ML-r²SCAN+rVV10 predicts that Co₂MnSi(111) (Fm3̄m) covered by NiSi₂(111) (Fm3̄m) (remark: this method failed a lab check) has a work of separation of 4.4 J m⁻².
ML-r²SCAN+rVV10 predicts that P63/mmc Cr2AlC(0001) on Im-3m Mo(110) (remark: this method failed a lab check) has a work of separation of 5.6 J m⁻².
ML-r²SCAN+rVV10 gives LaSb(100) (Fm3̄m) covered by La(0001) (P6₃/mmc), lattice match 2 (remark: this method failed a lab check) a work of separation of 1.5 J m⁻².
ML-r²SCAN+rVV10 predicts that Fm-3m Cs2TeCl6(111) on P-3m1 TiS2(0001) (remark: this method failed a lab check) has a work of separation of 0.2 J m⁻².
ML-r²SCAN+rVV10 gives LaAlO₃(110) (Pm3̄m) covered by TiGa₃(112) (I4/mmm) (remark: this method failed a lab check) a work of separation of 1.3 J m⁻².
ML-r²SCAN+rVV10 predicts that Au(100) (Fm3̄m) covered by Na(110) (Im3̄m), lattice match 4 (remark: this method failed a lab check) has a work of separation of 1.7 J m⁻².
ML-r²SCAN+rVV10 predicts that Al₂Ge₂O₇(100) (C2/c) covered by BaI₂(001) (Pnma) (remark: this method failed a lab check) has a work of separation of 0.6 J m⁻².
ML-r²SCAN+rVV10 gives Pnma GeSe(100) on Pnma YCuS2(100) (remark: this method failed a lab check) a work of separation of 0.4 J m⁻².